# Neural-network predictions

When B₂Zn₂O₅ [Pnma] is calculated with ML-r2SCAN shifted to the HSE06 gap, the refractive index at long wavelengths is 1.69.